# Neural-network predictions (not first-principles results)

When Fe2CoSi3O9 [Pbca] is calculated with ML-r2SCAN+U and HSE06, the static relative permittivity is 7.6.